Surrogate-model predictions

PdTe<sub>2</sub>(0001) grown on Li<sub>2</sub>CeP<sub>2</sub>(0001)
functional: ML-estimated r2SCAN+rVV10
remark: this method failed a lab check: work of separation
work of separation: 0.66 J/m²

HfH<sub>2</sub>(112) grown on HfN(100)
functional: ML-estimated r2SCAN+rVV10
work of separation: 2.66 J/m²

P63/mmc VP(10-10) on Fm-3m Al(100)
functional: ML-estimated r2SCAN+rVV10
work of separation: 2.14 J/m²

Pm-3m VTc(111) on Fm-3m SrF2(111)
functional: ML-estimated r2SCAN+rVV10
remark: this method failed a lab check: work of separation
work of separation: 1.73 J/m²

Ti<sub>3</sub>Al(0001) grown on Na<sub>3</sub>As(10-10)
functional: ML-estimated r2SCAN+rVV10
remark: this method failed a lab check: work of separation
work of separation: 1.3 J/m²

CuPd(110)/Ni<sub>2</sub>Si(101) (Co2Si structure) stack
functional: ML-estimated r2SCAN+rVV10
remark: this method has passed no lab check, and failed one on pairs that react
work of separation: 3.82 J/m²

P42/mnm TaO2(100) on P63/m Si3N4(10-10)
functional: ML-estimated r2SCAN+rVV10
remark: this method failed a lab check: work of separation
work of separation: 1.69 J/m²

WC(10-10) grown on Li<sub>3</sub>P(0001)
functional: ML-estimated r2SCAN+rVV10
remark: this method failed a lab check: work of separation
work of separation: 0.95 J/m²

CuSe<sub>2</sub>(010) grown on CdP<sub>2</sub>(100)
functional: ML-estimated r2SCAN+rVV10
remark: this method failed a lab check: work of separation
work of separation: 0.67 J/m²

R-3m Y2C(0001) on Pbam Y4C5(010)
functional: ML-estimated r2SCAN+rVV10
work of separation: 2.72 J/m²

P6/mmm CoSn(10-10) on Cmcm YGe3(010)
functional: ML-estimated r2SCAN+rVV10
work of separation: 2.91 J/m²

BaNbO<sub>3</sub>(110) grown on Ni<sub>3</sub>Sn<sub>4</sub>(001)
functional: ML-estimated r2SCAN+rVV10
work of separation: 1.13 J/m²

CuCl(100) grown on cubic PbTiO<sub>3</sub>(100)
functional: ML-estimated r2SCAN+rVV10
work of separation: 0.86 J/m²

Ca(100) grown on CuAl(001)
functional: ML-estimated r2SCAN+rVV10
work of separation: 2.29 J/m²

Hf<sub>2</sub>S(0001) grown on ThIr<sub>5</sub>(0001)
functional: ML-estimated r2SCAN+rVV10
work of separation: 6.21 J/m²

FeB(210) grown on MgO(100)
functional: ML-estimated r2SCAN+rVV10
remark: this method failed a lab check: work of separation
work of separation: 1.07 J/m²

MoSi<sub>2</sub>(110) grown on PrHg(100)
functional: ML-estimated r2SCAN+rVV10
work of separation: 2.88 J/m²

Ca(111) on TiSi(001) (FeB structure)
functional: ML-estimated r2SCAN+rVV10
remark: this method has passed no lab check, and failed one on pairs that react
work of separation: 1.78 J/m²

Nb<sub>3</sub>Te(111) grown on Ni<sub>3</sub>Si(111)
functional: ML-estimated r2SCAN+rVV10
work of separation: 3.76 J/m²

Nb(100) grown on NbAs(001)
functional: ML-estimated r2SCAN+rVV10
work of separation: 4.67 J/m²

Cd(0001) grown on TaO<sub>2</sub>(110)
functional: ML-estimated r2SCAN+rVV10
work of separation: 0.77 J/m²

WTe<sub>2</sub>(001) grown on OsAs<sub>2</sub>(010)
functional: ML-estimated r2SCAN+rVV10
remark: this method failed a lab check: work of separation
work of separation: 0.42 J/m²

Na(110) grown on BaF<sub>2</sub>(110)
functional: ML-estimated r2SCAN+rVV10
remark: this method failed a lab check: work of separation
work of separation: 0.34 J/m²

PbTe(110) grown on CuInS<sub>2</sub>(110)
functional: ML-estimated r2SCAN+rVV10
work of separation: 0.6 J/m²

Ni(111) grown on Zr<sub>3</sub>Te(110)
functional: ML-estimated r2SCAN+rVV10
work of separation: 4.32 J/m²

Pm-3m NbRh3(100) on Pm-3m MgAu(111)
functional: ML-estimated r2SCAN+rVV10
work of separation: 3.2 J/m²

SnO<sub>2</sub>(110) grown on RbAu(110)
functional: ML-estimated r2SCAN+rVV10
work of separation: 1.24 J/m²

ZrGe<sub>2</sub>(010) grown on ScPd<sub>3</sub>(110)
functional: ML-estimated r2SCAN+rVV10
work of separation: 3.45 J/m²

BiGaO<sub>3</sub>(001) grown on NaNO<sub>3</sub>(10-11)
functional: ML-estimated r2SCAN+rVV10
work of separation: 0.52 J/m²

Ta<sub>6</sub>S(001) grown on Ag(111)
functional: ML-estimated r2SCAN+rVV10
work of separation: 2.9 J/m²

Ce(111)/TiSi<sub>2</sub>(001) (C49 structure) stack
functional: ML-estimated r2SCAN+rVV10
remark: this method has passed no lab check, and failed one on pairs that react
work of separation: 2.73 J/m²

Mg(0001) on TiSi2(010) (C54 structure)
functional: ML-estimated r2SCAN+rVV10
remark: this method has passed no lab check, and failed one on pairs that react
work of separation: 1.74 J/m²